Compound	Space group	Method	Static dielectric constant κ
CuGeTa2O8	P-421m	ML-HSE06 hybrid DFT	32.7
BaCa2Sc6Pd3O18	Pmmm	ML-r2SCAN meta-GGA	25.8
BaPbP2O7	#62	ML-r2SCAN meta-GGA	13.0
Al5As3Se3	Pmm2	ML-HSEsol	8.9
Pb2Ta2O7	Ima2	ML-r2SCAN meta-GGA	88
RaLi2AlAuSe4	#2	ML-r2SCANh	11.1
Li3AuS2	#167	ML-r2SCAN meta-GGA	9.0
SnSi	F-43m	ML-r2SCAN meta-GGA	14.6
KAs2	#98	ML-r2SCAN meta-GGA	9.5
Zn2Br3Cl3	#5	ML-r2SCANh	5.66
calcium peroxide	#139	ML-PBE0	11.4
Gd2MgGeO6	P21/c	ML-r2SCAN meta-GGA	17.8